{"formula": "AlAs0.625P0.375/In0.625Ga0.375As on a (110) GaAs substrate", "xc": "ML-HSE06 with spin–orbit coupling", "remark": "this method failed a lab check", "conduction-band edge of In0.625Ga0.375As above that of AlAs0.625P0.375 [eV]": -0.41}
{"formula": "germanium/cadmium sulfide on a (110) Si0.40625Ge0.59375 substrate", "xc": "ML-HSE06 with spin–orbit coupling", "remark": "this method failed a lab check", "conduction-band edge of CdS above that of Ge [eV]": -0.51}
{"formula": "Hg0.125Zn0.875S0.5625Te0.4375/In0.4375Al0.5625As on a (001) InP substrate", "xc": "ML-HSE06 with spin–orbit coupling", "remark": "this method failed a lab check", "conduction-band edge of In0.4375Al0.5625As above that of Hg0.125Zn0.875S0.5625Te0.4375 [eV]": 0.01}
{"formula": "In0.1875Ga0.8125As/GaAs0.8125Sb0.1875 on a (001) InP substrate", "xc": "ML-HSE06 with spin–orbit coupling", "remark": "this method failed a lab check", "conduction-band edge of GaAs0.8125Sb0.1875 above that of In0.1875Ga0.8125As [eV]": 0.14}
{"formula": "Al0.25Ga0.75N/aluminum phosphide on a (0001) In0.125Ga0.875N substrate", "xc": "ML-HSE06 with spin–orbit coupling", "remark": "this method failed a lab check", "conduction-band edge of AlP above that of Al0.25Ga0.75N [eV]": -0.35}
{"formula": "GaAs0.25Sb0.75/In0.75Al0.25As0.6875P0.3125 on InP(001)", "xc": "ML-HSE06 with spin–orbit coupling", "remark": "this method failed a lab check", "conduction-band edge of In0.75Al0.25As0.6875P0.3125 above that of GaAs0.25Sb0.75 [eV]": -0.32}
{"formula": "In0.125Ga0.875As/Zn0.1875Mg0.8125S on GaAs(001)", "xc": "ML-HSE06 with spin–orbit coupling", "remark": "this method failed a lab check", "conduction-band edge of Zn0.1875Mg0.8125S above that of In0.125Ga0.875As [eV]": 0.61}
{"formula": "In0.125Al0.8125Ga0.0625N/Al0.8125Ga0.1875N on GaN(10−10)", "xc": "ML-HSE06 with spin–orbit coupling", "remark": "this method failed a lab check", "conduction-band edge of Al0.8125Ga0.1875N above that of In0.125Al0.8125Ga0.0625N [eV]": 0.40}